Rough figures, taken from calculations and perturbed at random.

Method: approximate hybrid DFT (HSE06); property: Eb (neutral pair from neutral constituents, positive = bound); structure: the H_i–Si_Hf center in hafnon (hafnium silicate); value: 2.63 eV.
When the V_B–Al_B center in h-boron nitride (remark: Al_B–v_B(0) has rearranged away from the named sites; v_B can rearrange into a lower defect) is treated with approximate hybrid DFT (HSE06), the Eb (neutral pair from neutral constituents, positive = bound) is about 2.5 eV.
The approximate hybrid DFT (HSE06) data give the Eb (neutral pair from neutral constituents, positive = bound) for the Se_Si–Se_Si center in c-silicon as about 1.8 eV.
With exchange and correlation described by approximate hybrid DFT (HSE06), the Eb (neutral pair from neutral constituents, positive = bound) for the O_i–Al_Si center in beta-silicon nitride is 0.10 eV.
[approximate hybrid DFT (HSE06)] The Eb (neutral pair from neutral constituents, positive = bound) for the Mn_Ga–In_Ga center in wurtzite gallium nitride is about 0.10 eV.
We consider the V_In–Si_In center in CuAu-I ordered InGaAs2 (chemically ordered alloy) (remark: v_In can rearrange into a lower defect), for which the approximate hybrid DFT (HSE06) Eb (neutral pair from neutral constituents, positive = bound) is 0.9 eV.
What does approximate hybrid DFT (HSE06) give for the Eb (neutral pair from neutral constituents, positive = bound) of Ca on Ga's site next to Li on Ga's site in β-Ga2O3 (C2/m)? about 1.93 eV.
Property: Eb (neutral pair from neutral constituents, positive = bound); system: the S_O–Al_Ga center in monoclinic gallium oxide; approximate hybrid DFT (HSE06) value: about -0.5 eV.
The predicted Eb (neutral pair from neutral constituents, positive = bound) for the H_i–Zr_Hf center in m-hafnium oxide, using approximate hybrid DFT (HSE06), is 0.0 eV.
Within the approximate hybrid DFT (HSE06) approximation, the Eb (neutral pair from neutral constituents, positive = bound) for the Li_i–Mg_Ga center in hexagonal gallium nitride takes the value 3.7 eV.
Within the approximate hybrid DFT (HSE06) approximation, the Eb (neutral pair from neutral constituents, positive = bound) for the H_i–V_C center in 4H-silicon carbide takes the value 3.1 eV.
